These calculated values have been blurred a little, so none is exact

{"compound": "HfZrO4", "space_group": "Pc", "system": "La substituting for Zr paired with a N_O substitution, an ordered alloy", "method": "approximate HSE06", "transition level above valence band (0/-2) [eV]": 2.01}
{"compound": "monoclinic HfO2", "system": "Sn on Hf's site next to interstitial O", "method": "approximate HSE06", "+2/+1 thermodynamic level (from VBM) [eV]": 0.58}
{"compound": "4H-SiC", "system": "nearest-neighbor pair of a C_i interstitial and substitutional Ti on the Si sublattice", "method": "approximate HSE06", "thermodynamic charge transition level (-1/-2) from the valence band [eV]": 2.69}
{"compound": "theta-Al2O3", "system": "nearest-neighbor pair of a V_Al vacancy and a Si_Al substitution", "method": "approximate HSE06", "remark": "the host may rearrange around Si_Al–v_Al(+1); the host may rearrange around Si_Al–v_Al(0)", "transition level for +1/0 relative to the VBM [eV]": 0.61}